Rough figures, taken from calculations and perturbed at random.

The lowest energy found relative to the nearest pair (charge -2, 5.08 Å apart) obtained with approximate DFT-r2SCAN for a Ta–P defect pair (Ta_Mo–P_S) in 2H-moly disulfide is about -0.36 eV.
Approximate DFT-r2SCAN puts the partition energy (inside Al0.25Ga0.75As less inside GaAs) for the Mn-on-Al or Mn-on-Ga substitutional defect at the interface of Al₀.₂₅Ga₀.₇₅As on (001) GaAs (1.56×10¹⁴ atoms/cm²) at about 0.04 eV.
We consider a vacancy–Mg defect pair (V_O–Mg_Ga) in monoclinic gallium sesquioxide, for which the approximate DFT-r2SCAN binding energy (positive if they attract) (Mg_Ga(-1) + v_O(+2) → Mg_Ga–v_O(+1)) is about 0.93 eV.
Turning to an Y–La defect pair (Y_Zr–La_Zr) in monoclinic ordered Hf₀.₅Zr₀.₅O₂ (Pc, #7, atomically ordered alloy) (remark: the host may rearrange around La_Zr–Y_Zr(+1)), the approximate DFT-r2SCAN transition level above valence band (+1/0) amounts to about 0.49 eV.
The short answer is that the approximate DFT-HSE06 binding energy (positive if they attract) (between neutral defects) for Sn on Si's site next to interstitial Cl in diamond cubic Si (Fd-3m) is about 0.4 eV.
The lowest energy found relative to the nearest pair (charge -1, 3.38 Å apart) obtained with approximate DFT-r2SCAN for C on N's site next to Ti on Si's site in β-Si3N4 (P63/m) is 0.18 eV.
Approximate DFT-r2SCAN predicts the upper bound on the migration barrier (within the (2 0 -1) plane) for B migration by the vacancy mechanism in Ga2O3 (C2/m, β-phase, on Ga's site, paired with a vacancy of Ga, charge -3) to be 2.92 eV.
The table lists the approximate r2SCAN+rVV10 work of separation for bilayer SbI3 as about 0.6 J/m².
Question: For vacancy-mediated Sn diffusion on the B sublattice in zinc-blende boron monoarsenide (F4̄3m, #216, 2- charge state) (remark: The r2SCAN search in 216 sites also met a path whose top is at only about 3.6 eV), what is the top of the highest hop in which the guest moves in approximate DFT-r2SCAN? Answer: about 1.11 eV.
This section concerns the junction between Ge₀.₅₆₂₅Si₀.₄₃₇₅ and Ge, coherently strained to (001)-oriented Si₀.₅Ge₀.₅, whose electron barrier from the first layer into the second in approximate HSE06 + spin-orbit coupling is about 0.3 eV.
According to approximate DFT-r2SCAN, the binding energy (positive if they attract) (Sr_Hf(-2) + Ta_Hf(+1) → Sr_Hf–Ta_Hf(-1)) for a Ta–Sr defect pair (Ta_Hf–Sr_Hf) in monoclinic hafnium(IV) oxide (P2₁/c, #14) equals about 0.24 eV.
Within approximate DFT-r2SCAN, the energy relative to the main interface site (in place of Ga, in the second atomic layer of GaAs) for Mn in place of Al or Ga at the interface of Al0.5Ga0.5As on GaAs(001) (1.56×10¹⁴ per cm²) comes to about 0.01 eV.
The value we adopt for the approximate DFT-r2SCAN vacancy formation energy of vacancy-mediated Ti diffusion on the Pt sublattice in fcc platinum (Fm3̄m, #225) (remark: The lowest form has the vacancy as far from the guest as the definition allows, so they may repel, and be kept together only by the definition) is about 0.63 eV.
The value we adopt for the approximate DFT-HSE06 binding energy (positive if they attract) (between neutral defects) of an Al–Al defect pair (Al_C–Al_C) in diamond (carbon) is about 2.6 eV.
Approximate DFT-r2SCAN | the interface of In0.5Ga0.5P on GaAs(001) | valence band offset (In0.5Ga0.5P less GaAs) | -0.2 eV
The approximate r2SCAN+rVV10 with HSE06 band edges data give the hole barrier for Zr₂InN(0001) on top of hexagonal CdSe(0001)A (remark: this method failed a lab check: a barrier's change between two metals on one substrate) as 1.57 eV.
In the case of a Ge–Ge defect pair (Ge_Y–Ge_Y) in cubic yttrium sesquioxide (remark: some electrons of Ge_Y–Ge_Y(-4) may be the host's own; the host may rearrange around Ge_Y–Ge_Y(-4)), the metastable transition level below conduction band (-3/-4) from approximate DFT-HSE06 is about 0.85 eV.
